* I4/mmm In(101) on P4/mmm TiAl(110): ML-r2SCAN+rVV10 (remark: this method failed a lab check) separation work 1.98 J m-2
* PaY3Sr2N6 [C2/m]: ML-r²SCAN hole effective mass 0.86 mₑ
* RbAg2PSe4 [I-4], vacant silver site, optimal growth conditions for forming the defect: ML-r2SCAN with HSE06 band edges (remark: further charges may be stable) defect formation energy at mid-gap -0.41 eV
* P63/mmc Ti2GaC(0001) on P21/m TiS3(10-1): ML-r2SCAN+rVV10 with HSE06 band edges (remark: this method failed a lab check) n-SBH 0.13 eV
* LaFeGe2O7 [P3121], neutral O vacancy, O-rich: ML-r²SCAN defect formation enthalpy ΔH_f 3.42 eV
* KLaV4O12 [P21]: ML-r²SCAN shear modulus 21.5 GPa
* film of tetragonal SrHBr(001) on cubic InSb(110): ML-r2SCAN+rVV10 with HSE06 band edges band offset VBM(SrHBr) − VBM(InSb) -2.35 eV
* Sn5P6O24 [R-3]: ML-r²SCAN (remark: without LO-TO splitting) highest Γ-point phonon frequency 1240 cm⁻¹
* InLaAs [P4/nmm]: ML-r²SCAN electron-phonon resistivity at 300 K 53 micro-ohm cm
* K4ZnPdS4 [Pccm], Pd vacancy: ML-r2SCAN with HSE06 band edges (remark: further charges may be stable) (1+/0) donor level above the valence band 0.46 eV
* fcc Ag(110)/wurtz-stannite Cu2ZnSiS4(110) interface: ML-r2SCAN+rVV10 (remark: this method failed a lab check) separation work 0.85 J m-2
* GaSb channel with a Nd0.6Al0.4O1.5 dielectric: ML-r2SCAN with hybrid band edges (remark: a learned potential made the glass; this method failed a lab check; 4f levels left out) conduction band offset (Nd0.6Al0.4O1.5 minus GaSb) 2.34 eV
* amorphous Al60Si31La9 oxide: ML-r²SCAN (remark: a learned potential made the glass) E_form -3.13 eV/atom
* Bi2AgSe3Cl [P2_1/m], yttrium incorporated on the bismuth sublattice: ML-HSE06 (remark: further charges may be stable) (0/1-) acceptor level above the valence band 1.35 eV
* P63mc AlN(10-10) on Pm-3m ScAl3(110): ML-r2SCAN+rVV10 (remark: this method failed a lab check) separation work 2.20 J m-2
* Al2O3–Tl3Y interface, interfacial oxygen 2 nm⁻²: ML-r²SCAN (remark: a learned potential made the glass; this method failed a lab check) effective metal work function 3.86 eV